# Learned estimates of DFT results (not simulated directly)

With ML-HSEsol, we obtain for Ga4Te3S (P1) a static dielectric constant of 10.1.
With ML-HSE06, we obtain for Sr2AlVN4 (I-4) a static dielectric constant of 16.9.
With ML-r2SCAN, we obtain for Na3Cr2SbO6 (C2/m) a static dielectric constant of 10.5.
Calculations on Cu8ZrTi7O24 (R3) with ML-r²SCANh yield a static dielectric constant of 40.2.